Estimates for ideal, clean interfaces

MgTe(10-10) on Sr3SiO(010) was studied in ML-estimated r²SCAN+rVV10, where its W_sep equals 1.16 J m-2.
HfH2(101) on Ag2F(10-10) was studied in ML-estimated r²SCAN+rVV10, where its W_sep equals 2.5 J m-2.
Fm-3m Al(111) on Pbam Ti9Se2(010) was studied in ML-estimated r²SCAN+rVV10, where its W_sep equals 2.04 J m-2.
Within ML-estimated r²SCAN+rVV10, SrTiO3(100) on PtGeSe(010) is found to have a W_sep of 0.6 J m-2.
Within ML-estimated r²SCAN+rVV10, PrHg(100) on monoclinic Ga2O3(100) (remark: this method failed a lab check: work of separation) is found to have a W_sep of 1.86 J m-2.
Within ML-estimated r²SCAN+rVV10, FeAs2(101) on orthorhombic SrZrO3(010) is found to have a W_sep of 1.13 J m-2.
Within ML-estimated r²SCAN+rVV10, W2C(010) on NbPd3(001) is found to have a W_sep of 4.93 J m-2.
NbRh3(110) on Ti2AlC(0001) was studied in ML-estimated r²SCAN+rVV10, where its W_sep equals 5.42 J m-2.
Within ML-estimated r²SCAN+rVV10, PrB6(111) on Pd3Te2(021) is found to have a W_sep of 1.69 J m-2.
Within ML-estimated r²SCAN+rVV10, TiRe(100) on FePt(101) is found to have a W_sep of 4.37 J m-2.
ZrTe(10-10) on K2S(111) was studied in ML-estimated r²SCAN+rVV10 (remark: this method failed a lab check: work of separation), where its W_sep equals 0.23 J m-2.
Ca2Si(100) on LuPO4(110) was studied in ML-estimated r²SCAN+rVV10, where its W_sep equals 0.69 J m-2.